Machine-learning estimates, not calculations

orthorhombic Ir2Si(010)/tetragonal Cu2ZnSnS4(001) | ML-predicted r2SCAN+rVV10 (remark: this method failed a lab check: work of separation) | work of separation 1.76 J/m²
orthorhombic Ir2Si(001)/orthorhombic Sr2Ge(100) | ML-predicted r2SCAN+rVV10 (remark: this method failed a lab check: work of separation) | work of separation 2.05 J/m²
cubic HoMg(100)/orthorhombic WP2(010) | ML-predicted r2SCAN+rVV10 | work of separation 3.53 J/m²
Fm-3m CaS(100) on R-3m MgCN2(01-12) | ML-predicted r2SCAN+rVV10 | work of separation 0.38 J/m²
hexagonal NbB2(10-11)/tetragonal Mo2N(001) | ML-predicted r2SCAN+rVV10 | work of separation 3.25 J/m²
cubic CdTe(110)/trigonal La2O3(01-11) | ML-predicted r2SCAN+rVV10 | work of separation 0.43 J/m²
Ni(111) on top of HfC(110) (rock salt type) | ML-predicted r2SCAN+rVV10 (remark: this method has passed no lab check, and failed one on pairs that react) | work of separation 4.6 J/m²
Pm-3m ThRh3(110) on C2/m MgV2O6(001) | ML-predicted r2SCAN+rVV10 (remark: this method failed a lab check: work of separation) | work of separation 1.83 J/m²